Estimated by a model fitted to DFT

{"compound": "P63/m Si3N4(10-10) on I4122 CdAs2(110)", "method": "estimated r²SCAN+rVV10", "work of separation [J/m²]": 0.8}
{"compound": "B2 NdZn (100)/hexagonal Zr5Al3C (10-10) stack", "method": "estimated r²SCAN+rVV10", "work of separation [J/m²]": 2.6}
{"compound": "body-centered cubic Ta (110)/tetragonal Hf2Ge (112) stack", "method": "estimated r²SCAN+rVV10", "work of separation [J/m²]": 3.9}
{"compound": "cubic ScB12 (110)/cubic ZrB12 (110) stack", "method": "estimated r²SCAN+rVV10", "work of separation [J/m²]": 6}
{"compound": "face-centered cubic Al (111)/tetragonal Mo5Si3 (100) stack", "method": "estimated r²SCAN+rVV10", "work of separation [J/m²]": 3.8}
{"compound": "full-Heusler Co2FeGa (100)/matlockite-type BaHBr (001) stack", "method": "estimated r²SCAN+rVV10", "remark": "this method failed a lab check: work of separation", "work of separation [J/m²]": 0.6}
{"compound": "cubic TaIr3 (111)/hexagonal Hf (0001) stack", "method": "estimated r²SCAN+rVV10", "work of separation [J/m²]": 5.5}
{"compound": "rhombohedral RbLuSe2 (11-20)/rhombohedral BaGeF6 (11-20) stack", "method": "estimated r²SCAN+rVV10", "work of separation [J/m²]": 0.7}